Task: estimate the ML-r2SCAN meta-GGA result for Cu alloyed with Sc (T = 550 K).
Answer: free energy of grain boundary segregation -0.8 eV